These calculated values have been blurred a little, so none is exact.

For the Sr0.5Pb0.5HfO3–PbZrO3 heterointerface, (001) orientation, at the in-plane lattice constant of PbZrO3, the hole barrier from the first layer into the second at the approximate dielectric-dependent hybrid with spin–orbit coupling level of theory is about 0.09 eV.
Method: approximate HSE06 with spin–orbit coupling; property: hole barrier from the first layer into the second; structure: the Hg0.6875Cd0.3125S–MgS0.125Se0.875 heterointerface, (001) orientation, at the in-plane lattice constant of InP; value: 0.5 eV.
For the In0.625Al0.375P–GaAs heterointerface, (110) orientation, at the in-plane lattice constant of GaAs, we find the approximate HSE06 with spin–orbit coupling hole barrier from the first layer into the second to be -0.7 eV.
Here the hole barrier from the first layer into the second for the Al0.8125Ga0.1875N–Al0.9375Ga0.0625N heterointerface, (0001) orientation, at the in-plane lattice constant of AlN (remark: this method failed a lab check: barrier for holes) is given by approximate HSE06 with spin–orbit coupling as about 0.1 eV.
